Estimated by a model fitted to DFT

α-Al2O3 in R-3c, Mg on Al's site next to interstitial Li by surrogate DFT-HSE06 => pair binding energy (energy released on pairing) for Fermi energy at the valence band edge 0.02 eV
hafnium dioxide (HfO<sub>2</sub>) in #29, (N<sub>O</sub> + Si<sub>O</sub>) complex by estimated DFT-HSE06 => pair binding energy (energy released on pairing) for neutral pair from neutral constituents 2.47 eV
4H-carborundum, (O<sub>Si</sub> + Li<sub>i</sub>) complex by estimated DFT-HSE06 => pair binding energy (energy released on pairing) for O<sub>Si</sub><sup>×</sup> + Li<sub>i</sub><sup>•</sup> -> (O<sub>Si</sub>–Li<sub>i</sub>)<sup>•</sup> 1.46 eV
h-boron nitride, (Y<sub>B</sub> + H<sub>i</sub>) complex by ML-DFT-HSE06 => pair binding energy (energy released on pairing) for Y<sub>B</sub><sup>×</sup> + H<sub>i</sub>′ -> (Y<sub>B</sub>–H<sub>i</sub>)′ 1.16 eV